1. amorphous boron silicon titanium aluminum oxide (Si/(B+Si+Ti+Al) = 0.28, Ti/(B+Si+Ti+Al) = 0.13, Al/(B+Si+Ti+Al) = 0.13): ML-r2SCAN+rVV10 (remark: a learned potential made the glass) Young's modulus (Y) 49.3 GPa
2. amorphous silicon boron zirconium phosphorus oxide (B/(Si+B+Zr+P) = 0.23, Zr/(Si+B+Zr+P) = 0.22, P/(Si+B+Zr+P) = 0.05): ML-r2SCAN+rVV10 (remark: a learned potential made the glass) Young's modulus (Y) 59 GPa